Estimated by a model fitted to DFT

| compound | method | remark | ideal work of separation (W_sep) [J/m²] |
|---|---|---|---|
| film of tetragonal dititanium nitride (110) on tetragonal VNi3 (001) | ML-r2SCAN+rVV10 | - | 4.4 |
| film of cubic SrTl (110) on orthorhombic Ca3GeO (121) | ML-r2SCAN+rVV10 | this method failed a lab check: work of separation | 0.93 |
| film of orthorhombic Nb3B4 (001) on hexagonal PtSb (10-11) | ML-r2SCAN+rVV10 | - | 3.78 |
| film of hexagonal tungsten mononitride (0001) on orthorhombic distrontium germanide (001) | ML-r2SCAN+rVV10 | this method failed a lab check: work of separation | 2.8 |